{"compound": "TaTi4Mn6Ga3Ru2", "space_group": "C2, monoclinic", "method": "ML-r2SCAN", "magnetisation [T]": 0.093}